Machine-learning estimates, not calculations

* Si (silicon), Br_i diffusion, singly negative: surrogate r²SCAN migration barrier 1.14 eV
* GaN (gallium nitride), (K_i + N_i) complex: ML-predicted HSE pairing energy (positive if bound) for (K_i-N_i)^{•} formed from K_i^{•} + N_i^{×} 0.45 eV
* o-hafnia in Pca21, (P_Hf + S_O) complex: estimated HSE pairing energy (positive if bound) for (P_Hf-S_O)^{•} formed from P_Hf^{•} + S_O^{×} 1.69 eV
* MgO (magnesium oxide), (Ni_Mg + Sc_Mg) complex: ML-estimated HSE (remark: shallow levels aren't counted) acceptor ionization energy (−/0) 5.67 eV
* 4H-silicon carbide, (Sb_C + C_i) complex: estimated HSE pairing energy (positive if bound) for (Sb_C-C_i)^{•} formed from Sb_C^{•} + C_i^{×} 0.39 eV
* β-gallium(III) oxide, (Se_O + Y_Ga) complex: estimated HSE pairing energy (positive if bound) for neutral defects -0.26 eV
* hexagonal La2O3 in P-3m1, C on La's site next to C on O's site: ML-estimated HSE pairing energy (positive if bound) for neutral defects 4.37 eV
* 2H-WSe2 in P63/mmc, C on W's site next to interstitial N: surrogate HSE (remark: shallow levels aren't counted) acceptor ionization energy (−/0) 1.09 eV
* AlN (aluminum nitride), (Cd_Al + O_i) complex: ML-estimated HSE pairing energy (positive if bound) for (Cd_Al-O_i)′′′ formed from Cd_Al′ + O_i′′ -0.75 eV
* quartz (silica) in P3221, (N_O + Nb_Si) complex: ML-predicted HSE (remark: shallow levels aren't counted) (2−/−) defect level above the top of the valence band 7.22 eV
* GaP (gallium phosphide), substitutional Ti impurity at the Ga site adjacent to vanadium at an interstitial site: ML-estimated HSE pairing energy (positive if bound) for (Ti_Ga-vanadium_i)′ formed from Ti_Ga′ + vanadium_i^{×} 0.74 eV
* ordered Si0.5Ge0.5 in F-43m, Ni_i diffusion, ordered zinc-blende, singly positive: ML-HSE migration barrier 0.35 eV